Machine-learning estimates, not calculations

ML-r2SCAN+rVV10 predicts that AlNbO₄(001) with a V₂MoO₈(010) overlayer has a work of separation of 1.6 J/m2. ML-r2SCAN+rVV10 predicts that TiAl₃(112) with a ScPt₃(111) overlayer has a work of separation of 4.39 J/m2.